# Approximate values from a learned model for materials that may not exist

We ran ML-r2SCAN+rVV10 on the lanthanum silver indium sulfide La2AgInS5 (Cmc2_1) (T = 300 K) and found that its median lifetime (heat carriers) is 6.2 ps.
When the titanium chromium gallium carbide TiCr3Ga2C2 (P3m1) is calculated with ML-r²SCAN, the states at the Fermi level is 0.346 per eV per atom.
We ran ML-r2SCAN with HSE06 band edges on the H interstitial in calcium niobium oxide CaNb2O4 (Pbcm) (Δμ at the growth limit of lowest defect ΔH_f) (remark: further charges may be stable) and found that its formation energy with Fermi level at valence band top (charge -1) is 3.06 eV.
When Gd3Pd2In3 (P-62m) is calculated with ML-r²SCAN, the unscreened plasma energy of free electrons is 3.61 eV.
When Ag3 F6 Mo2 Na3 O6 (R-3) is calculated with ML-r²SCAN, the distance to the next valence band is 0.006 eV.
When SrMn3Te4 (Pm) is calculated with ML-r2SCAN+rVV10 and r2SCAN, the electron polaron binding is 33 meV.
When the Rh-Ni-Ga compound RhNiGa (P6_3/mmc) is calculated with ML-r²SCAN, the unscreened plasma energy of free electrons is 4.07 eV.
When BaErAgTe3 (Cmcm) (at 300 K) is calculated with ML-r2SCAN+rVV10, the median speed (heat carriers) is 1.50 km/s.